Surrogate-model predictions

According to surrogate r²SCAN+rVV10, Pnma PbBr2(001) on F-43m CdTe(111)A has a work of separation of 0.34 J/m². According to surrogate r²SCAN+rVV10, Pm-3m TiTc(110) on R-3m NaScO2(0001) (remark: this method failed a lab check: work of separation) has a work of separation of 0.46 J/m². According to surrogate r²SCAN+rVV10, Ni(001) on NiSi(011) (MnP structure) (remark: this method has passed no lab check, and failed one on pairs that react) has a work of separation of 4.07 J/m². At the surrogate r²SCAN+rVV10 level, the CdCl2(0001)/ZnF2(110) interface shows a work of separation of 0.21 J/m². According to surrogate r²SCAN+rVV10, the MnAs(10-10)/ScGe2(010) interface has a work of separation of 1.77 J/m². At the surrogate r²SCAN+rVV10 level, the Ti3InN(100)/BaSnO3(110) interface (remark: this method failed a lab check: work of separation) shows a work of separation of 3.42 J/m². According to surrogate r²SCAN+rVV10, the FeNi3(100)/NiSb2(110) interface has a work of separation of 3.15 J/m². At the surrogate r²SCAN+rVV10 level, the monoclinic MoO2(100)/Ta5Si3(101) interface shows a work of separation of 2.91 J/m². According to surrogate r²SCAN+rVV10, the Nb3Al2C(110)/ScRh3(110) interface has a work of separation of 5.38 J/m². At the surrogate r²SCAN+rVV10 level, P-3m1 Co2AlSi2(0001) on I4/mmm TiAl3(101) shows a work of separation of 3.07 J/m². According to surrogate r²SCAN+rVV10, the RbAu(110)/BaPdS2(110) interface has a work of separation of 0.62 J/m². According to surrogate r²SCAN+rVV10, the Sm(0001)/hexagonal ZnS(10-10) [4H polytype] interface (remark: this method failed a lab check: work of separation) has a work of separation of 1.97 J/m². At the surrogate r²SCAN+rVV10 level, the YMg(111)/Mo(100) interface shows a work of separation of 3.17 J/m². At the surrogate r²SCAN+rVV10 level, the BaTe3(001)/SiS2(010) interface shows a work of separation of 0.16 J/m². At the surrogate r²SCAN+rVV10 level, the ScNi2(100)/Li2ZrF6(10-10) interface (remark: this method failed a lab check: work of separation) shows a work of separation of 1.16 J/m². According to surrogate r²SCAN+rVV10, the PdGa(111)/Tm(0001) interface has a work of separation of 3.76 J/m². At the surrogate r²SCAN+rVV10 level, I41md TaAs(001) on Fm-3m TmN(100) (remark: this method failed a lab check: work of separation) shows a work of separation of 4.6 J/m². At the surrogate r²SCAN+rVV10 level, the VP(10-10)/Pd2Ge(10-10) interface shows a work of separation of 2.49 J/m². According to surrogate r²SCAN+rVV10, Pm-3n Nb3Pt(110) on P63/mmc Mg(10-10) has a work of separation of 3.07 J/m². At the surrogate r²SCAN+rVV10 level, the cubic GeTe(100)/Ba2In2O5(100) interface shows a work of separation of 1.57 J/m². At the surrogate r²SCAN+rVV10 level, I41md TaAs(001) on I-42d ZnSnSb2(100) (remark: this method failed a lab check: work of separation) shows a work of separation of 1.99 J/m². According to surrogate r²SCAN+rVV10, the Co2FeGa(111)/HfTe2(0001) interface has a work of separation of 1.65 J/m². At the surrogate r²SCAN+rVV10 level, the YRh2(110)/TiB2(10-11) interface shows a work of separation of 3.92 J/m². According to surrogate r²SCAN+rVV10, the ScF3(100)/Bi2OS2(001) interface has a work of separation of 0.48 J/m².